Estimates, from a fitted model

Table. ML-estimated volume per atom [Å³].
TiTh2Se6 = 24
TmU2 = 24
NpGe2 (Fd-3m) = 21
CsUCrNa3O8 = 15.8
Hf0.1Th0.9SeO = 19.1
U2Al = 21
Np2Mn3Cu9P7 = 14.5
NpGa2 = 21